Predictions of a model fitted to DFT for real and hypothetical materials (not first-principles results).

Bi2NiTcO6 (bismuth nickel technetium oxide) (C2/c) by ML-r2SCAN+U -> maximum on-site magnetic moment 1.74 μ_B
BiAgOSe (P4/nmm) by ML-r2SCAN meta-GGA -> hole–LO-phonon Fröhlich coupling α_h 1.77
As3P2TeY6 (C2/m) by ML-r2SCAN+rVV10 -> solar absorptance α_s (opaque) 64.8 %
double perovskite CoFeLa2O6(3-2-12) surface (R-3) by ML-r2SCAN+U -> estimated band gap at the surface 1.44 eV
Ti2Mg4LuPt intermetallic (Amm2) by ML-r2SCAN meta-GGA -> interband ε_2 at 5 eV 6.84
Cl3OV (Pc) by ML-r2SCAN+rVV10 -> cohesive energy (E_coh) 4.05 eV per atom
C4F6N2O6 (I4/mmm) by ML-r2SCAN+rVV10 -> energy spacing of the two uppermost valence bands 0.003 eV
AgVI3 (silver vanadium iodide) (R-3) by ML-r2SCAN+U+rVV10 shifted to the HSE06 gap -> birefringence (λ = 589 nm) 0.039
chromium selenide bromide (CrSeBr) (F-43m) by ML-r2SCAN and r2SCAN+rVV10 -> refractive index anisotropy (Δn) 0.020
Li6Zr2O7 (C2/c) by ML-r2SCAN shifted to the HSE06 gap -> estimated absorption onset energy minus bandgap 0.426 eV
GdScRuPd intermetallic (F-43m) by ML-r2SCAN meta-GGA -> Re(ε) at 633 nm -3.3
magnesium tetrafluoroborate (Mg(BF4)2) (P4/nnc) by ML-r2SCAN with spin–orbit coupling -> valence-band spin-splitting strength α_v 0.0000 eV Å
Hf10Zn3Ni10Pd2 intermetallic (P-1) by ML-r2SCAN meta-GGA -> mass density 12.0 g/cm^3
O12S3ZnZr (R3c) by ML-r2SCAN meta-GGA -> universal anisotropy 2.33
Mg2WO5 (C2/c) by ML-r2SCAN meta-GGA -> averaged LO-phonon energy E_LO 76.0 meV
tetragonal Ba2ZnN2(101)/rhombohedral KNdTe2(10-14) by ML-r2SCAN+rVV10 -> interface dipole Δ -2.49 eV
ZrZnLa intermetallic (Amm2) by ML-r2SCAN meta-GGA -> intensity reflection coefficient at 450 nm 59.7 %
Sr6Bi3O2 (strontium bismuth oxide) (I4/mmm) by ML-r2SCAN+rVV10 -> intensity reflection coefficient at 550 nm 21.9 %
FrSr2Ta3O10 (francium strontium tantalum oxide) (P4/mmm) by ML-r2SCAN meta-GGA -> effective mass of electrons in the (001) plane 0.30 m0
Ga4Co4Cu3PdRu4 (I-4m2) by ML-r2SCAN meta-GGA -> minimum Drude plasma frequency over polarization directions 3.25 eV
Sc3NiC2 (scandium nickel carbide) (P63/mmc) by ML-r2SCAN meta-GGA -> ω_p,min 1.02 eV
BaFe2OS2 (Pmmn), temperature: 300 K by ML-r2SCAN meta-GGA -> coherences' conductivity κ_C as a percentage of total lattice thermal conductivity 3.0
Ag2Au6Sn intermetallic (C2/m) by ML-r2SCAN meta-GGA -> intensity reflection coefficient at 633 nm 77.8 %
BaPtSe2Te6(001) surface (P-1), from the bulk band edges by ML-r2SCAN meta-GGA -> electron affinity χ 4.26 eV